# Output of a DFT surrogate for materials that may not exist (not simulated directly)

[ML-r²SCAN+rVV10] amorphous Ag63Zn37 oxide (remark: a learned potential made the glass): formation energy = -0.83 eV/atom
[ML-r²SCAN+rVV10] Si0.69B0.24Zn0.07O1.81 glass (remark: a learned potential made the glass): formation energy = -2.80 eV/atom
[ML-r²SCAN+rVV10] amorphous Hf47Y29Zr24 oxide (remark: a learned potential made the glass): formation energy = -3.77 eV/atom
[ML-r²SCAN+rVV10] La0.74Zr0.26O1.63 glass (remark: a learned potential made the glass): formation energy = -3.71 eV/atom